Task: estimate the ML-r²SCAN+rVV10 with HSE06 band edges result for 1L zirconium disulfide on a vanadium(110) electrode (remark: this method failed a lab check).
Answer: n-type Schottky barrier 0.66 eV

Task: estimate the ML-r²SCAN+rVV10 result for aluminum boron silicon oxide glass (B/(Al+B+Si) = 0.31, Si/(Al+B+Si) = 0.29) (remark: a learned potential made the glass).
Answer: volumetric mass density 2.37 g/cm^3

Q: What does ML-r2SCAN meta-GGA give for Pt2Sn6GaY2 (C2/m, No. 12)?
A: The bulk modulus B is 76 GPa.

Task: estimate the ML-r²SCAN+rVV10 result for SiYON glass (32.5 at.% Si, 8.1 at.% Y, 23.8 at.% O and 35.6 at.% N) (remark: a learned potential made the glass).
Answer: ΔEf -1.96 eV atom⁻¹

Task: estimate the ML-r2SCAN meta-GGA result for GaON glass (43.1 at.% Ga, 41.6 at.% O and 15.4 at.% N) (remark: a learned potential made the glass).
Answer: formation energy E_f -1.78 eV atom⁻¹

Q: What does ML-r2SCAN meta-GGA give for SiO2/HfO2 (amorphous, oxide dipole layer with Na/Ga = 75/25) (remark: a learned potential made the glass; this method failed a lab check; the HfO2 is largely crystalline)?
A: The gate threshold voltage shift is -1.212 V.

Q: What does ML-r²SCAN+rVV10 give for SnAlDyO4 (P21, No. 4)?
A: The formation energy per atom is -2.97 eV atom⁻¹.

Q: What does ML-r2SCAN meta-GGA give for ZrV6Ag (Pbcn)?
A: The ωp is 2.06 eV.

Task: estimate the ML-r2SCAN meta-GGA result for Mo16AlNb3Ta20 (P-62m, No. 189).
Answer: ωp 4.49 eV

Task: estimate the ML-r2SCAN meta-GGA result for hafnium oxide covered by largely disordered AlHf (remark: a learned potential made the glass; this method failed a lab check).
Answer: EWF 3.60 eV

Task: estimate the ML-r²SCAN with HSE06's shift result for amorphous Ni55P27Al18 oxide (remark: a learned potential made the glass; this method failed a lab check).
Answer: predicted Tauc optical gap 4.88 eV

Q: What does ML-r2SCAN meta-GGA give for Ge and Si on each other's sites in Co2GeSi (Pmn21) (charge: 0)?
A: The formation energy of a pair of neighbouring anti-site defects is 0.04 eV.